Within ML-HSE06 + spin-orbit coupling, the Ge/Si₁₋ₓGeₓ (x = 0.03125) heterojunction on a (001) Si₀.₁₅₆₂₅Ge₀.₈₄₃₇₅ substrate (remark: this method failed a lab check) is found to have a hole barrier from the first layer into the second of 0.58 eV.
Within ML-r²SCAN with HSE06's shift, amorphous Si₀.₆₇P₀.₃₃Ox (remark: a learned potential made the glass; this method failed a lab check) is found to have a predicted Tauc gap of 7.74 eV.
Within ML-r2SCAN, La₂Ir₅BrB₂ (P-31m) is found to have a plasma frequency of 2.65 eV.
NaTa0.5Nb0.5O3/AgTaO3 on SrTiO3(001) was studied in an ML model of a dielectric-dependent hybrid + spin-orbit coupling (remark: this method failed a lab check), where its hole barrier from the first layer into the second equals -0.78 eV.
an IrO₂(110) contact to GeS monolayer was studied in ML-r²SCAN+rVV10 with HSE06 band edges (remark: this method failed a lab check), where its electron barrier equals 1.40 eV.
LiAlSe₂ (P-6) was studied in ML-GW (G0W0@HSE06), where its predicted band gap equals 4.58 eV.
a NiAs/AlN(000-1) Schottky junction was studied in ML-r²SCAN with HSE06 band edges (remark: this method failed a lab check), where its electron barrier equals 3.08 eV.
Within ML-r²SCAN+U, Ni₂HfGe₄O₁₂ (P4/nbm) is found to have a predicted band gap of 3.36 eV.
Within ML-r²SCAN+rVV10, Pb3Bi2Sb6 (Cmcm) (remark: without LO-TO splitting) is found to have a highest zone-center phonon of 152 cm⁻¹.
Within ML-r²SCAN with HSE06 band edges, BaGe on GaAs(001) (remark: this method failed a lab check) is found to have an electron barrier of 0.47 eV.
Within ML-r2SCAN, In₃PN₆ (Cmc2₁) is found to have a bulk modulus of 155 GPa.
Within ML-r²SCAN+rVV10, a (11-21) slab of La₆FeBi₂ (P-62m) is found to have a work function of 2.95 eV.